Machine-learning estimates, not calculations

[estimated r2SCAN+rVV10] Fm-3m NaBr(100) on Fm-3m NaF(100): work of separation W_sep = 0.23 J m-2
[estimated r2SCAN+rVV10] WSi₂ (110)/Sr₂PdO₃ (001) interface (remark: this method failed a lab check: work of separation): work of separation W_sep = 1.18 J m-2